SrSb2F12 in No. 2
functional: ML-r2SCAN0
remark: without LO-TO splitting
top zone-centre optical mode: 701 1/cm

(021) SrGe2O4 surface in No. 65
functional: an ML model of the study of adsorption in HSE06 (starting from r2SCAN's structures)
energy of adsorption of OH from the Heyd–Scuseria–Ernzerhof (HSE06) functional: 0.91 eV

ZnGaAsS in No. 160, point defect V_Zn, under the most favorable growth conditions for the defect
functional: ML-r2SCAN with HSE06 band edges
remark: further charges may be stable
E_form (EF at midgap): 0.65 eV

Ir(111) in contact with SrO-terminated SrTiO3(001)
functional: ML-r2SCAN+rVV10 with HSE06 band edges
Schottky barrier to the conduction band: 1.84 eV

(0001) RbPaAs2O6 surface in No. 148
functional: ML-DFT (r2SCAN)
ionization potential: 4.70 eV

monolayer SnSe on Rh(100)
functional: ML-r2SCAN+rVV10
ideal work of separation (unrelaxed): 3.11 J m-2

KTh2(PO4)3 in No. 198
functional: ML-DFT (r2SCAN)
ΔHf: -3.10 eV atom⁻¹

BaGe2O5 in No. 15, point defect N_O
functional: ML-r2SCAN with HSE06 band edges
remark: further charges may be stable
(0/1-) thermodynamic transition level above the valence band edge: 1.98 eV

Er5Ga3/AlN(10-10) Schottky contact
functional: ML-DFT (r2SCAN)
γ_int: 1.12 J m-2

Zn5Si2Bi in No. 140
functional: ML-DFT (r2SCAN)
intraband plasma frequency: 5.10 eV

(110) Mo4O5 surface in No. 141
functional: ML-DFT (r2SCAN)
energy of fluorine adsorption with the regularized-restored SCAN (r²SCAN) functional: -1.62 eV

Cd2SnGeN4 in Pmn21
functional: ML-r2SCAN, averaged at 300 K, over all directions
direction-averaged hole mass: 1.12 m_0

In3AlS6 in Ia-3, Gd on In's site, in the growth that favours it most
functional: ML-r2SCAN with HSE06 band edges
remark: further charges may be stable
E_form (EF at midgap): 0.21 eV

a-Y-Te-Sc-O (cation ratio Y:Te:Sc = 40:32:28)
functional: an ML model of a learned potential
dens.: 4.75 g/cm3

Zr4Pd3Ca in No. 6
functional: ML-DFT (r2SCAN)
estimated band gap: 0.00 eV

interface of InAs with Al0.875Ga0.125Sb on InP(001)
functional: ML-HSE06 + SOC
remark: this method failed a lab check
conduction band offset (Al0.875Ga0.125Sb relative to InAs): 1.05 eV